1. GaAsSb (43.75% Sb)/InAlP (93.75% In) grown on InP(001): ML-HSE06+SOC (remark: this method failed a lab check) conduction-band edge of In0.9375Al0.0625P above that of GaAs0.5625Sb0.4375 -0.02 eV
2. GaAs/AlAs0.4375Sb0.5625 on GaAs(001): ML-HSE06+SOC (remark: this method failed a lab check) conduction-band edge of AlAs0.4375Sb0.5625 above that of GaAs 0.01 eV
3. In0.1875Al0.8125As0.6875P0.3125/AlAs0.75Sb0.25 on InP(001): ML-HSE06+SOC (remark: this method failed a lab check) conduction-band edge of AlAs0.75Sb0.25 above that of In0.1875Al0.8125As0.6875P0.3125 0.11 eV
4. SiGe (50% Ge)/AlGaAs (62.5% Al) grown on Ge(110): ML-HSE06+SOC (remark: this method failed a lab check) conduction-band edge of Al0.625Ga0.375As above that of Si0.5Ge0.5 0.35 eV
5. In0.3125Ga0.6875As0.4375P0.5625/GaAsSb (18.75% Sb) grown on AlAs0.875P0.125(001): ML-HSE06+SOC (remark: this method failed a lab check) conduction-band edge of GaAs0.8125Sb0.1875 above that of In0.3125Ga0.6875As0.4375P0.5625 -0.03 eV
6. Al0.75Ga0.25As0.25Sb0.75/GaAs0.5Sb0.5 on GaSb(001): ML-HSE06+SOC (remark: this method failed a lab check) conduction-band edge of GaAs0.5Sb0.5 above that of Al0.75Ga0.25As0.25Sb0.75 -0.78 eV
7. CdMgSe (6.25% Cd)/MgSSe (93.75% Se) grown on InP(001): ML-HSE06+SOC (remark: this method failed a lab check) conduction-band edge of MgS0.0625Se0.9375 above that of Cd0.0625Mg0.9375Se 0.11 eV
8. Zn0.5Cd0.5Se/Zn0.75Mg0.25S0.3125Te0.6875 on InP(001): ML-HSE06+SOC (remark: this method failed a lab check) conduction-band edge of Zn0.75Mg0.25S0.3125Te0.6875 above that of Zn0.5Cd0.5Se 0.78 eV